ML-r²SCAN predicts that a (11-22) slab of lithium hafnium titanium sulfide (LiHfTi2S6) (space group #162) has a surface energy of 0.42 J/m2.
ML-r2SCAN+rVV10 predicts that the ZrC(110) (rock salt type)/CuAu(101) interface (remark: this method failed a lab check) has a work of separation of 3.08 J/m².